ML-r²SCAN+rVV10 with HSE06 band edges gives Bi(0001) deposited on K-ended KMgF<sub>3</sub>(001) an electron barrier of 5.53 eV.